These calculated values have been blurred a little, so none is exact

crystal  symmetry  system  theory  remark  result
hcp Ti  P63/mmc  C interstitial migration  approximate DFT-r2SCAN  -  2D migration barrier in the (0 0 1) plane 2.27 eV
bixbyite Y2O3  Ia-3  Mo interstitial migration, q=+2, unpaired electrons: 2  approximate DFT-HSE06  If the spin changes on the way, to 4 unpaired electrons, the barrier in r2SCAN could be as low as 2.21 eV; If the spin changes on the way, to 4 unpaired electrons, the barrier in HSE06 could be as low as 2.28 eV  energy barrier for three-dimensional migration 2.49 eV
4H-SiC  P63mc  Sn interstitial migration, q=+2  approximate DFT-r2SCAN  -  2D migration barrier in the (0 0 1) plane 3.29 eV
wurtzite GaN  P63mc  Sb interstitial migration, q=-1  approximate DFT-HSE06  In r2SCAN a form with the displaced host atom further from the guest, or the host further rearranged, lies up to 0.3 eV below the lowest compact form  2D migration barrier in the (0 0 1) plane 2.07 eV
hexagonal La2O3  P-3m1  Ta interstitial migration, q=+5  approximate DFT-HSE06  -  2D migration barrier in the (0 0 1) plane 1.65 eV
β-Ga2O3  C2/m  Li interstitial migration, q=+1  approximate DFT-HSE06  -  [0 1 0] migration barrier 0.3 eV
YOF  R-3m  Li migration by the interstitial mechanism, rhombohedral, charge +1  approximate DFT-HSE06  The lowest form's or the saddle's largest moves, in the smaller cell and then in HSE06, add up to over 0.8 Å, so HSE06's value is less sure  2D migration barrier in the (0 0 1) plane 2.21 eV
wurtzite BeO  P63mc  Mo interstitial migration, q=+2, unpaired electrons: 2  approximate DFT-r2SCAN  -  2D migration barrier in the (0 0 1) plane 1.81 eV
rhombohedral LiTaO3  R3c  Pt interstitial migration, q=0  approximate DFT-HSE06  -  [2 1 1] migration barrier 1.02 eV
ZrO2  P21/c  Cl migration by the interstitial mechanism, monoclinic, charge +1  approximate DFT-r2SCAN  The r2SCAN search in 96 sites also met a path whose top is at only about 1.2 eV  2D migration barrier in the (1 0 0) plane 1.26 eV
zincblende ZnS  F-43m  Ga interstitial migration, q=+1  approximate DFT-r2SCAN  -  energy barrier for three-dimensional migration 0.09 eV
zincblende GaAs  F-43m  P interstitial migration, q=-1  approximate DFT-HSE06  -  energy barrier for three-dimensional migration 0.8 eV
C54 TiSi2  Fddd  B interstitial migration  approximate DFT-r2SCAN  -  [1 1 0] migration barrier 1.77 eV
fluorite-type NiSi2  Fm-3m  migration of the Zr_{Ni}–Va_{Ni} pair  approximate DFT-r2SCAN  In r2SCAN the search met a form with two or more host atoms on other elements' sites, 2.4 eV under the path's top; The r2SCAN search in 96 sites also met a path whose top is at only about 3.2 eV  migration barrier at least along [0 1 1] 3.56 eV
rutile SnO2  P42/mnm  migration of the Ga_{Sn}–Va_{Sn} pair, q=-5  approximate DFT-r2SCAN  r2SCAN's barrier changed by -0.32 eV from the smaller supercell to the larger, so it may not be converged in the cell's size; The guest and the vacancy have formal charges of one sign, so they may repel, and be kept together only by the definition  [0 0 1] migration barrier 1.84 eV
InGaAs2  P-4m2  Ar migration by the interstitial mechanism, ordered zinc-blende, charge 0  approximate DFT-r2SCAN  In r2SCAN, at the highest saddle, a mostly filled level lies 0.19 eV above the host's conduction edge, so with that method's gap the defect may not hold this charge there  2D migration barrier in the (0 0 1) plane 0.42 eV
fcc Rh  Fm-3m  migration of the Co_{Rh}–Va_{Rh} pair  approximate DFT-r2SCAN  -  energy barrier for three-dimensional migration 1.28 eV
monoclinic HfO2  P21/c  migration of the Ti_{Hf}–Va_{Hf} pair, q=-4  approximate DFT-HSE06  -  [0 0 1] migration barrier 2.5 eV
α-quartz SiO2  P3221  Ca interstitial migration, q=+2  approximate DFT-r2SCAN  -  [0 0 1] migration barrier 0.08 eV
tetragonal SnO  P4/nmm  S interstitial migration, q=0  approximate DFT-r2SCAN  -  2D migration barrier in the (0 0 1) plane 1.25 eV
ordered crystalline InGaZnO4  P2/m  S interstitial migration, q=0  approximate DFT-HSE06  -  [0 1 0] migration barrier 1 eV
LaAlO3  R-3c  Ru migration by the interstitial mechanism, rhombohedral, charge +1, unpaired electrons: 1  approximate DFT-r2SCAN  -  energy barrier for three-dimensional migration 2.1 eV
CoSi2  Fm-3m  In migration by the vacancy mechanism, fluorite-type, on Co's site, paired with a vacancy of Co  approximate DFT-r2SCAN  -  energy barrier for three-dimensional migration 2.79 eV
zircon-type ZrSiO4  I41/amd  H interstitial migration, q=+1  approximate DFT-HSE06  -  [0 0 1] migration barrier 0.6 eV
ordered zincblende Si0.5Ge0.5  F-43m  B interstitial migration, q=-1  approximate DFT-HSE06  -  energy barrier for three-dimensional migration 1.14 eV
garnet Y3Al5O12  Ia-3d  Au interstitial migration, q=+1  approximate DFT-r2SCAN  -  energy barrier for three-dimensional migration 1.03 eV
wurtzite AlN  P63mc  migration of the Fe_{Al}–Va_{Al} pair, q=-3, unpaired electrons: 5  approximate DFT-r2SCAN  -  2D migration barrier in the (0 0 1) plane 2.21 eV